# Surrogate-model predictions for known or invented materials (not first-principles results)

Formula & Space group & Functional & Result \\
\hline
Y2RhAl & P21/m & ML-DFT (r2SCAN) & λ × ρ0 18.2 ×10⁻¹⁶ Ω m² \\
TaRhSi & F-43m & ML-DFT (r2SCAN) & estimated change in the smallest direct energy gap per unit volumetric strain 0.10 eV \\